Surrogate-model predictions

| crystal | space group | system | method | remark | result |
|---|---|---|---|---|---|
| C | Fd-3m | interstitial C next to interstitial N | surrogate HSE06 | shallow levels aren't counted | trap level Et − Ev (0/+1) 1.53 eV |
| wurtzite AlN | P63mc | Cl–Sc complex (ClN–ScAl) | estimated HSE06 | shallow levels aren't counted | trap level Et − Ev (0/+1) 4.78 eV |
| A-La2O3 | - | Ba–Hf complex (BaLa–HfLa) | estimated HSE06 | shallow levels aren't counted | trap level Et − Ev (0/+1) 0.69 eV |
| wurtzite ZnO | P63mc | Hf on Zn's site next to Sn on Zn's site | ML-HSE06 | shallow levels aren't counted | trap level Et − Ev (+3/+4) 1.57 eV |
| monoclinic Ga2O3 | - | C–Li complex (C(Ga)–Li(i)) | estimated HSE06 | shallow levels aren't counted | trap level Et − Ev (+2/+3) 0.08 eV |
| 4H-CSi | - | O–Ni complex (O(C)–Ni(i)) | ML-estimated HSE06 | shallow levels aren't counted | trap level Et − Ev (-1/0) 2.93 eV |
| cubic AsGa | - | Sc–Si complex (ScGa–SiAs) | ML-HSE06 | shallow levels aren't counted | trap level Et − Ev (-1/0) 0.15 eV |
| monoclinic O2Zr | - | S–Sr complex (SO–SrZr) | ML-estimated HSE06 | shallow levels aren't counted | trap level Et − Ev (-2/0) 2.46 eV |
| monoclinic HfO2 | P21/c | F on O's site next to Nb on Hf's site | estimated HSE06 | shallow levels aren't counted | trap level Et − Ev (0/+1) 4.12 eV |
| Si-I | - | C–Cr complex (C(i)–Cr(i)) | ML-HSE06 | shallow levels aren't counted | trap level Et − Ev (0/+1) 0.25 eV |
| low quartz (O2Si) | - | B–vacancy complex (BSi–VSi) | ML-predicted HSE06 | shallow levels aren't counted | trap level Et − Ev (-1/0) 2.63 eV |
| c-BN | - | Cl–S complex (ClN–SN) | ML-HSE06 | shallow levels aren't counted | trap level Et − Ev (0/+1) 5.74 eV |
| rutile O2Sn | P42/mnm | Al–C complex (AlSn–CSn) | ML-HSE06 | shallow levels aren't counted | trap level Et − Ev (-1/0) 1.34 eV |
| corundum (Al2O3) | - | Ga–Cu complex (Ga(O)–Cu(i)) | surrogate HSE06 | shallow levels aren't counted | trap level Et − Ev (0/+1) 3.82 eV |
| bixbyite In2O3 | Ia-3 | Ti–W complex (TiIn–WIn) | ML-HSE06 | shallow levels aren't counted | trap level Et − Ev (+3/+4) 2.37 eV |
| cubic O3Sc2 | Ia-3 | Ge–O complex (GeSc–OSc) | surrogate HSE06 | shallow levels aren't counted | trap level Et − Ev (0/+1) 2.69 eV |